Please note that all values here are machine-learned estimates of the indicated method's results, not actual calculations or measurements. Some random noise has been added.

Q: What is the estimated HSE06 interstitial trapping energy (energy before capture minus energy after, neutral charge states throughout) for the Al_i defect trapped by a vacancy with three C on neighbouring lattice sites in Ge? A: about 6.4 eV.
The estimated HSE06 total neutral-cluster binding energy for a vacancy decorated with two C and one Sb on adjacent substitutional sites in Si (Fd-3m) is 2.4 eV.
In the estimated HSE06 description of one Re atom in place of a host Ge atom directly beside the Ru_Si substitutional defect in SiGe (remark: all defects neutral), the pair binding energy is about 0.99 eV.
System: Si containing the Ca-on-Si substitution and interstitial Mn as nearest neighbours (remark: all defects neutral); functional: estimated HSE06; pair binding energy: 2.4 eV.
We report the estimated HSE06 incremental interstitial binding energy for one C atom in an interstitial position bound to a vacancy with four P on neighbouring lattice sites in Si (Fd-3m) (remark: all defects neutral) as 0.89 eV.
For the first-neighbour pair formed by interstitial Mo and interstitial Zr in Si, the defect binding energy (pair and separate parts all uncharged, positive means bound) expected from estimated HSE06 is 1.0 eV.
With estimated HSE06, the incremental binding energy (separate cluster and interstitial minus the combined complex, all neutral) for an interstitial O atom attached to the B4V complex in silicon is 2.0 eV.
When an extra Co atom between lattice sites next to a single Ag atom replacing Ge in germanium is treated with estimated HSE06, the defect binding energy (pair and separate parts all uncharged, positive means bound) is 1.4 eV.
For a vacant site bordered by three Sn and one Si in substitutional positions in Ge (Fd-3m), the estimated HSE06 vacancy-dopant cluster binding energy (amount by which the neutral cluster lies below all its isolated neutral parts) is about 1.8 eV.
The pair binding energy (neutral charge states, negative if unbound) that estimated HSE06 assigns to the nearest-neighbour configuration of a single Bi atom replacing Ge and the Mn-on-Ge substitution in Ge (Fd-3m) is 1.26 eV.
For a system consisting of the Co interstitial trapped by a vacancy whose nearest neighbours include four Zn in Ge, the estimated HSE06 attachment energy (one extra neutral interstitial joining a neutral cluster, positive if bound) is 1.42 eV.
For germanium containing a single Ca atom replacing Ge and the Sr-on-Ge substitution as nearest neighbours, we find the estimated HSE06 binding energy (cost of moving the two defects far apart, all species neutral) to be about 2.79 eV.
Here the incremental interstitial binding energy for an interstitial Zn atom attached to the Zn2V complex in germanium (remark: all defects neutral) is given by estimated HSE06 as about 3.2 eV.
